Q: What does ML-r²SCAN give for the InGaP2(001)–Ag3Sb interface?
A: The interfacial energy per unit area (γ_int) is 0.55 J m-2.

Task: estimate the ML-r²SCAN result for trigonal Al4Tl2O9 (space group No. 158).
Answer: ΔEf -2.37 eV per atom

Q: What does ML-r2SCAN+rVV10 give for zinc strontium zirconium oxide glass (Zn0.81Sr0.1Zr0.09O1.09) (remark: a learned potential made the glass)?
A: The E_form is -1.96 eV per atom.

Q: What does ML-HSE06 give for Au on Sb's site in AgNiSbS3 (space group P212121) (remark: further charges may be stable)?
A: The (0/-) acceptor level above the valence band is 0.64 eV.

Q: What does ML-r²SCAN give for Sc2Pd3Si (space group P63/mmc)?
A: The room-temperature resistivity is 36.5 micro-ohm cm.

Q: What does ML-r2SCAN with HSE06 band edges give for Sn on Sr's site in SrO (space group P63mc) (in the growth that favours it most) (remark: further charges may be stable)?
A: The defect formation energy E^f for a mid-gap Fermi level is 0.67 eV.

Task: estimate the ML-r²SCAN result for hexagonal ordered Rb0.4Na0.6S (space group No. 189) (remark: without LO-TO splitting).
Answer: ω_max(Γ) 503 cm^-1

Q: What does ML-PBEsol + spin-orbit coupling give for orthorhombic Ti3DyN4 (space group No. 65)?
A: The room-temperature resistivity is 23.5 micro-ohm cm.